Machine-learning estimates, not calculations

ErSb(100) [Fm-3m] grown on NaErS₂(10-14) [R-3m] by ML-predicted r2SCAN+rVV10 (remark: this method failed a lab check: work of separation) => interface separation energy 0.6 J/m^2